These calculated values have been blurred a little, so none is exact

approximate HSE06 run on ordered Hf0.5Zr0.5O2 (Pc), La–Y complex (La_Hf–Y_Hf), ordered alloy (remark: the host may rearrange around La_Hf–Y_Hf(+1)) finished: transition level above valence band (+1/0) = 1.3 eV
approximate HSE06 run on monoclinic HfO2 (P21/c), N on O's site next to Y on Hf's site (remark: the host may rearrange around N_O–Y_Hf(+5); N_O–Y_Hf(+5) may not be converged) finished: transition level above valence band (+5/+4) = 0.27 eV